Surrogate-model predictions

* P-3m1 Ag2F(01-11)/I4/mmm HfH2(112): ML-r2SCAN+rVV10 ideal work of separation 2.5 J/m^2
* I4/mmm NbGa3(001) on P-4m2 Si3Ge(110) [diamond structure (100)]: ML-r2SCAN+rVV10 (remark: this method failed a lab check: work of separation) ideal work of separation 3 J/m^2
* P4/mmm PdHg(110)/Pm-3m VRh3(110): ML-r2SCAN+rVV10 ideal work of separation 3 J/m^2
* Fdd2 Ag2O3(010) on C2/m MnPS3(001): ML-r2SCAN+rVV10 ideal work of separation 0.7 J/m^2